Machine-learning estimates for known or invented materials (not simulated directly):

compound; space group; system; method; remark; result
SrSnOsO6; C2; -; ML-r2SCAN; -; hole mass 9.8 m_e
crystalline MoAlN2 on amorphous SiO2; -; -; ML-r2SCAN; "a learned potential made the glass; this method failed a lab check"; effective work function 3.42 eV
In2Al3P3S3; No. 8; -; ML-HSE06; -; predicted band gap 2.55 eV
a-Y–Hf–Sr–O (23.3 at.% Y, 9.5 at.% Hf, 6.7 at.% Sr and 60.6 at.% O); -; -; ML-r2SCAN+rVV10; a learned potential made the glass; formation energy -3.71 eV/atom
strontium chloride (111) [Fm-3m] on a silicon nitride (0001) [P6_3/m] substrate; -; -; ML-r2SCAN+rVV10 with HSE06 band edges; -; valence offset (film less substrate) -2.40 eV
a-Sm0.8Ta0.2O1.7/germanium; -; -; ML-r2SCAN with hybrid band edges; "a learned potential made the glass; this method failed a lab check; 4f levels left out"; electron barrier 2.53 eV
a-Zn–W–Si–Ga–O (17.5 at.% Zn, 9.1 at.% W, 8.4 at.% Si, 1.5 at.% Ga and 63.6 at.% O); -; -; ML-r2SCAN+rVV10; a learned potential made the glass; density 5.04 g/cm³
TiSn3O8; Immm; N on O's site; ML-HSE06; further charges may be stable; transition level above valence band (0/-1) 2.08 eV
antimony(0001) in contact with tin dioxide (100); -; -; ML-r2SCAN+rVV10; this method failed a lab check; work of separation 0.40 J/m²
GdNi4B4 (0001) surface; No. 164; -; ML-r2SCAN; -; work function 3.32 eV
LaMg11Pt; No. 12; -; ML-r2SCAN; -; energy of formation -0.22 eV/atom
La2Te4O11; No. 15; -; ML-r2SCAN; without LO-TO splitting; top optical phonon 786 cm-1
titanium monoselenide (10-10) [P6_3/mmc] on top of lanthanum phosphide (100) [Fm-3m]; -; -; ML-r2SCAN+rVV10 with HSE06 band edges; this method failed a lab check; electron barrier -0.26 eV
Ti8Fe4Ir9Pd27; No. 123; -; ML-r2SCAN; -; bulk modulus 220 GPa
amorphous As22S29Fe8Se41; -; -; ML-r2SCAN+rVV10; a learned potential made the glass; Young's modulus 15.5 GPa
BaCa2BeGe2O8; No. 2; -; ML-r2SCAN; without LO-TO splitting; top optical phonon 886 cm-1
Ir2ZrSb; No. 194; -; ML-r2SCAN; -; shear modulus 70 GPa
crystalline Si3MoC4–a-Al2O3 interface, with 7 O/nm² at the interface; -; -; ML-r2SCAN; "a learned potential made the glass; this method failed a lab check"; effective work function 4.51 eV
Ti21Al2Ga14Mo3N8; No. 51; -; ML-r2SCAN; -; bulk modulus 162 GPa
fcc In; -; Al at infinite dilution; ML-r2SCAN; -; heat of solution from its element 0.51 eV
CuAuSe; C2/m; (401) surface; ML-r2SCAN; -; surface energy 0.24 J/m2
dinickel boride (101) [I4/mcm] on top of LiC(101) [Immm], lattice match 3; -; -; ML-r2SCAN+rVV10; this method failed a lab check; work of separation 1.71 J/m²
SrV4Sb12; No. 99; -; ML-r2SCAN; -; energy of formation -0.20 eV/atom
AgMg2ScS4; No. 10; -; ML-r2SCANh; -; predicted band gap 1.87 eV
Nb2NiOsSn2; I-42d; (211) surface, from the bulk band edges; ML-HSE06; -; ionization energy 4.63 eV
Zn9Ge6IO27; Cm; -; ML-r2SCAN; without LO-TO splitting; top optical phonon 898 cm-1
Pd; -; In at infinite dilution; ML-r2SCAN; -; heat of solution from its element -2.00 eV
ScAl3As4; No. 215; migration of the aluminum interstitial, ion charge: 3, path: the easiest; ML-r2SCAN on a learned potential's paths; -; migration barrier 1.00 eV
Cu3NbTe3Se (11-20) surface; No. 160; from the bulk band edges; ML-HSE06; -; ionization energy 4.76 eV
BaWTeS5Br2; P21/c; S on Br's site; ML-r2SCAN with HSE06 band edges; further charges may be stable; transition level above valence band (0/-1) 0.83 eV
junction between In0.3125Ga0.6875As0.0625Sb0.9375 and In0.125Al0.375Ga0.5Sb, pseudomorphic on GaSb(001); -; -; ML-HSE06+SOC; this method failed a lab check; hole barrier from the first layer into the second 0.18 eV
amorphous Fe43B30Co27; -; -; ML-r2SCAN; a learned potential made the glass; formation energy -0.03 eV/atom